Values estimated by a neural network for materials that may not exist (not calculations).

Na-doped Ag at 700 K / ML-r²SCAN / free energy of segregation to grain boundaries -0.24 eV
La₆Sc₃Ag₅Ge₄(010) surface (space group Imm2, no. 44) / ML-r²SCAN / surface energy 0.91 J/m²
Hf6NiGe2 (space group P-62m) / ML-r²SCAN / bulk modulus 139 GPa
La₄SnO₃ (space group Cmmm, no. 65) / ML-r2SCAN+rVV10 / shear modulus 41.6 GPa
ScNbO₄ (space group P2/c, no. 13), neutral Sc vacancy (V_Sc), scandium chemical potential at its upper limit / ML-r²SCAN / defect formation energy 14.21 eV
Ni₆In₂O₉ (space group R3̄, no. 148) / ML-r2SCAN+U / estimated band gap 2.41 eV
LuNbO₄ (space group P2/c, no. 13), W-for-Nb substitution (W_Nb) / ML-DD-RSH-CAM (remark: further charges may be stable) / transition level above valence band (+1/0) 4.13 eV
Ca₂SiO₄ (space group Pnma, no. 62), diffusion of interstitial Ca, ion charge: 2, path: the easiest / ML-HSE06 on a learned potential's paths / migration barrier 0.72 eV
zinc-antimony glass (58 at.% Zn and 42 at.% Sb) / ML-r2SCAN+rVV10 (remark: a learned potential made the glass) / formation energy 0.10 eV/atom
Re(0001) coating on zircon-type YPO₄(100) / ML-r2SCAN+rVV10 (remark: this method failed a lab check) / work of separation 0.92 J/m²
Ba24Sr9Mg2In3 (space group P4/nmm) / ML-r2SCAN, quasi-harmonic to first order / mean linear thermal expansion at 300 K by r2SCAN 19.1 10⁻⁶/K
HfGdN (space group P-3m1), neutral N vacancy, N-rich / ML-r²SCAN / defect formation energy 4.27 eV
Pt₃Se₂(0001) surface (space group R32, no. 155) / an ML model of the study of adsorption in HSE06 (starting from r2SCAN's structures) / adsorption energy of CO by HSE06 -1.02 eV
Sr₅Mg₂Ga₅Sn₄Ge₃ (space group C2/m, no. 12) / ML-r²SCAN / shear modulus 25.0 GPa
glassy cobalt-niobium-silicon (45 at.% Co, 36 at.% Nb and 19 at.% Si) / ML-r²SCAN (remark: a learned potential made the glass) / density 8.03 g/cm³
MgSiP2 (space group I-42d), Si and Mg on each other's sites, charge: 0 / ML-r²SCAN / energy to exchange two nearby atoms 1.80 eV
crystalline MoZrC₂/a-ZrO₂ gate stack / ML-r²SCAN (remark: a learned potential made the glass) / unrelaxed work of separation 1.95 J/m²
Bi₂FeGaO₆ (space group R3, no. 146) / ML-HSE / electronic permittivity 5.73
Cs2ClI (space group Fm-3m), (331) surface / ML-r²SCAN / ionization potential 5.58 eV
Ca₂SnSeO₃ (space group I4̄m2, no. 119) / ML-r2SCAN+U, with PBEsol+U's ε∞ / static permittivity 14.2
MgCN₂ (space group P6₃/mmc, no. 194), S-for-N substitution (S_N) / ML-HSE (remark: further charges may be stable) / transition level above valence band (+1/0) 2.77 eV
amorphous As78Y15La7 oxide / an ML model of a learned potential / density 4.01 g/cm³
C₈H₁₂F₆N₃P (space group P1̄, no. 2) / ML-r2SCAN+rVV10 / mean electron mass 6.3 electron masses
glassy cobalt-niobium-boron (72 at.% Co, 12 at.% Nb and 16 at.% B) / ML-r²SCAN (remark: a learned potential made the glass) / density 8.51 g/cm³
Li2USnSe4 (space group P2/m), Li migration by the interstitial mechanism, charge: 1, path: the easiest / ML-r2SCAN on a learned potential's paths / migration barrier 0.24 eV
CH3Br3Se (space group P21/c) / ML-HSE / electronic permittivity 3.76
Ba₀.₅Pb₀.₅ZrO₃/Ba₀.₅Sr₀.₅ZrO₃ heterojunction, pseudomorphic on GdScO₃(001) / an ML model of a dielectric-dependent hybrid + SOC (remark: this method failed a lab check) / hole barrier from the first layer into the second 1.08 eV
ZnTc₂O₈ (space group P3̄, no. 147) / ML-r²SCAN / hole mass 4.6 m_e
In₀.₈₁₂₅Ga₀.₁₈₇₅As/Hg₀.₃₇₅Cd₀.₆₂₅Te heterojunction, pseudomorphic on CdTe(110) / ML-HSE06 + SOC (remark: this method failed a lab check) / hole barrier from the first layer into the second 0.16 eV
BaB₂C₂ (space group I4/mcm, no. 140) / ML-r²SCAN / electronic permittivity by r2SCAN 12.4
SrI₂ homobilayer / ML-r2SCAN+rVV10 (remark: this method failed a lab check) / work of separation 0.180 J/m²
Ba3CrN4 (space group Pnma) / ML-r²SCAN / mean electron mass 1.39 electron masses